Surrogate-model predictions

cubic Cu3NbSe4(100)/cubic ZnSe(100) junction / surrogate r2SCAN+rVV10 / interface separation energy 0.8 J/m2
cubic Ir3Ge7(100)/orthorhombic RuP2(101) junction / surrogate r2SCAN+rVV10 (remark: this method failed a lab check: work of separation) / interface separation energy 2.5 J/m2
orthorhombic LaOS(110)/rhombohedral CdCN2(11-20) junction / surrogate r2SCAN+rVV10 / interface separation energy 0.8 J/m2
orthorhombic AlGaN2(010) [wurtzite (10-10)]/rhombohedral RbLuS2(10-11) junction / surrogate r2SCAN+rVV10 / interface separation energy 0.5 J/m2
I4/mmm In(001) on Pm-3m RbGeI3(110) / surrogate r2SCAN+rVV10 (remark: this method failed a lab check: work of separation) / interface separation energy 0.2 J/m2
Pca21 HfO2(100) on P4/nmm LiOH(001) / surrogate r2SCAN+rVV10 / interface separation energy 1.1 J/m2
tetragonal CoGa3(111)/tetragonal FeNi(101) junction / surrogate r2SCAN+rVV10 / interface separation energy 3.1 J/m2
Fm-3m Ir(100) on Fm-3m ScSe(100) / surrogate r2SCAN+rVV10 / interface separation energy 3.4 J/m2
hexagonal WC(10-10)/cubic NbRuSb(110) junction / surrogate r2SCAN+rVV10 (remark: this method failed a lab check: work of separation) / interface separation energy 3.9 J/m2
antifluorite Ir2P(100)/bcc Mo(110) junction / surrogate r2SCAN+rVV10 / interface separation energy 6.4 J/m2
oP10-CrB4(001)/rock-salt ThP(100) junction / surrogate r2SCAN+rVV10 / interface separation energy 2.3 J/m2
C15 YRh2(100)/orthorhombic IrSi(011) junction / surrogate r2SCAN+rVV10 / interface separation energy 3.9 J/m2
cubic RuAl(111)/tetragonal NbPd3(112) junction / surrogate r2SCAN+rVV10 / interface separation energy 4.2 J/m2
orthorhombic GeSe(100)/rhombohedral ScBO3(10-14) junction / surrogate r2SCAN+rVV10 / interface separation energy 0.4 J/m2
Pm-3m LaPb3(110) on Pm-3n Mo3Si(110) / surrogate r2SCAN+rVV10 / interface separation energy 3 J/m2
Fd-3m Ca2Ta2O7(100) on Fm-3m CdO(100) / surrogate r2SCAN+rVV10 / interface separation energy 0.9 J/m2
trigonal GeO2(01-11)/c-BN(110) junction / surrogate r2SCAN+rVV10 / interface separation energy 1.5 J/m2
hexagonal PdTe(10-10)/tetragonal TiAl(001) junction / surrogate r2SCAN+rVV10 / interface separation energy 3.2 J/m2
trigonal MgI2(0001)/monoclinic Ta2O5(100) junction / surrogate r2SCAN+rVV10 / interface separation energy 0.3 J/m2
Im-3m W(110) on R-3m Sr2NI(0001) / surrogate r2SCAN+rVV10 (remark: this method failed a lab check: work of separation) / interface separation energy 0.4 J/m2
Fm-3m TiN(100) on Fm-3m Co2FeSi(100) / surrogate r2SCAN+rVV10 / interface separation energy 3.1 J/m2
cubic MgPd(100)/rhombohedral RbHoO2(10-14) junction / surrogate r2SCAN+rVV10 (remark: this method failed a lab check: work of separation) / interface separation energy 0.9 J/m2
trigonal Ti3O(10-10)/cubic MgAu(110) junction / surrogate r2SCAN+rVV10 / interface separation energy 2.5 J/m2
orthorhombic Ru2Si(001)/tetragonal Ba2CaWO6(101) junction / surrogate r2SCAN+rVV10 (remark: this method failed a lab check: work of separation) / interface separation energy 1.3 J/m2
C2/m CuAl(11-2) on P63/mmc Tm(0001) / surrogate r2SCAN+rVV10 / interface separation energy 3.1 J/m2
orthorhombic FeAl3Si2(001)/sodalite-type Ca4Al6O13(100) junction / surrogate r2SCAN+rVV10 (remark: this method failed a lab check: work of separation) / interface separation energy 1.4 J/m2
A15 Nb3Te(110)/tetragonal CuGaS2(110) junction / surrogate r2SCAN+rVV10 (remark: this method failed a lab check: work of separation) / interface separation energy 3.1 J/m2
orthorhombic AuSn4(110)/cubic Tl2PtCl6(110) junction / surrogate r2SCAN+rVV10 (remark: this method failed a lab check: work of separation) / interface separation energy 0.5 J/m2
B2 YAg(111)/hexagonal K3P(0001) junction / surrogate r2SCAN+rVV10 (remark: this method failed a lab check: work of separation) / interface separation energy 0.8 J/m2
fcc Cu(111)/monoclinic NbSb2(20-1) junction / surrogate r2SCAN+rVV10 / interface separation energy 2.2 J/m2
Cmcm Zr3AlN(010) on Cmcm YSi(001) / surrogate r2SCAN+rVV10 / interface separation energy 2.6 J/m2
tetragonal ZrSiS(001)/wolframite InNbO4(010) junction / surrogate r2SCAN+rVV10 (remark: this method failed a lab check: work of separation) / interface separation energy 1.1 J/m2